# A fitted model's guesses for known or invented materials

[ML-r²SCAN+rVV10] a-Pb0.78Hf0.22Ox (remark: a learned potential made the glass): formation energy = -1.9 eV/atom
[ML-r²SCAN+rVV10] amorphous silicon aluminum boron oxynitride (Si0.48Al0.36B0.16O1.099N0.427) (remark: a learned potential made the glass): formation energy = -2.4 eV/atom
[ML-r²SCAN+rVV10] a-Ga0.64Ca0.21Zn0.15Ox (remark: a learned potential made the glass): formation energy = -2.2 eV/atom
[ML-DFT-r2SCAN] a-Ge0.62Ir0.3B0.08 (remark: a learned potential made the glass): formation energy = -0.1 eV/atom
[ML-r²SCAN+rVV10] a-SiCNH (atomic ratio Si:C:N:H = 36:17:20:27, ρ = 2.176 g/cm³) (remark: a learned potential made the glass): formation energy = -0.3 eV/atom
[ML-r²SCAN+rVV10] a-Y0.71Si0.22Al0.07Ox (remark: a learned potential made the glass): formation energy = -3.6 eV/atom
[ML-r²SCAN+rVV10] amorphous Al89N11 oxynitride with 45% N (remark: a learned potential made the glass): formation energy = -2.2 eV/atom
[ML-r²SCAN+rVV10] amorphous Si41Y36Al23 oxide (remark: a learned potential made the glass): formation energy = -3.4 eV/atom
[ML-DFT-r2SCAN] Zr0.52W0.3Al0.18 amorphous alloy (remark: a learned potential made the glass): formation energy = 0.1 eV/atom
[ML-DFT-r2SCAN] Ba0.61Hf0.39 amorphous alloy (remark: a learned potential made the glass): formation energy = 0.1 eV/atom
[ML-r²SCAN+rVV10] a-Pb0.6Bi0.28Te0.12Ox (remark: a learned potential made the glass): formation energy = -1.2 eV/atom
[ML-r²SCAN+rVV10] a-Ta0.36Bi0.29La0.19Ti0.16Ox (remark: a learned potential made the glass): formation energy = -2.8 eV/atom
[ML-r²SCAN+rVV10] amorphous Si90Hf10 oxide (remark: a learned potential made the glass): formation energy = -3.0 eV/atom
[ML-r²SCAN+rVV10] amorphous In58Si24Mo10Ga8 oxide (remark: a learned potential made the glass): formation energy = -2.2 eV/atom
[ML-r²SCAN+rVV10] amorphous hafnium silicon scandium oxynitride (Hf0.45Si0.41Sc0.14O1.734N0.131) (remark: a learned potential made the glass): formation energy = -3.3 eV/atom
[ML-r²SCAN+rVV10] a-La0.38Y0.33Ti0.29Ox (remark: a learned potential made the glass): formation energy = -3.7 eV/atom